Rough figures, taken from calculations and perturbed at random.

The table lists the approximate r²SCAN+rVV10 with HSE06 band edges electron barrier from MgSiAs2 into HfSiO4 for a hafnium silicate (101) [I41/amd]/magnesium silicon arsenide (110) [I-42d] heterostructure as about 2.00 eV.
As for a gadolinium scandate (100) [Pnma]/strontium titanate (110) [Pm-3m] heterostructure (remark: 4f levels left out), the electron barrier from SrTiO3 into GdScO3 with approximate r²SCAN+rVV10 with HSE06 band edges comes out at about 2.6 eV.
In the approximate r²SCAN+rVV10 with HSE06 band edges description of a HZO(001) [P21] [ferroelectric hafnia (100)]/zirconia(001) [P42/nmc] heterostructure, the electron barrier from ZrO2 into HfZrO4 is 0.5 eV.
The approximate r²SCAN+rVV10 with HSE06 band edges value of the electron barrier from Cu2ZnGeSe4 into SiSe2 for a silicon diselenide (110) [Ibam]/copper zinc germanium selenide (001) [I-42m] heterostructure is -0.32 eV.
For the electron barrier from La2Sn2O7 into TiO2 for I41/amd TiO2(112) on Fd-3m La2Sn2O7(100), the approximate r²SCAN+rVV10 with HSE06 band edges value is about 0.73 eV.
Based on approximate r²SCAN+rVV10 with HSE06 band edges, the electron barrier from BaTiO3 into BAs for F-43m BAs(110) on Amm2 BaTiO3(010) is estimated at about 1.2 eV.
Turning to Pnma ThSe2(001) on R-3m RbLaO2(0001), the approximate r²SCAN+rVV10 with HSE06 band edges electron barrier from RbLaO2 into ThSe2 amounts to about -4.30 eV.
In the approximate r²SCAN+rVV10 with HSE06 band edges description of P42/mnm MnO2(101) on R-3m Bi2Te3(0001), the electron barrier from Bi2Te3 into MnO2 is -0.27 eV.
The value we adopt for the approximate r²SCAN+rVV10 with HSE06 band edges electron barrier from HfPdSn into Ba2PdF6 of a Ba2PdF6(100) [Cmce]/HfPdSn(100) [F-43m] heterostructure is 0.54 eV.
The short answer is that the approximate r²SCAN+rVV10 with HSE06 band edges electron barrier from Zn2SnO4 into CaO2H2 for P-3m1 CaO2H2(0001) on Imma Zn2SnO4(101) [spinel (111)] is about 1.6 eV.
Question: For a magnesium tetraboride (100) [Pnma]/Bi2Te2Se(0001) [R-3m] heterostructure, what is the electron barrier from Bi2Te2Se into MgB4 in approximate r²SCAN+rVV10 with HSE06 band edges? Answer: 2.77 eV.
The electron barrier from AlAs into Rb2Se3 for a Rb2Se3(010) [Cmc21]/aluminum arsenide (100) [F-43m] heterostructure, according to approximate r²SCAN+rVV10 with HSE06 band edges, is -0.19 eV.
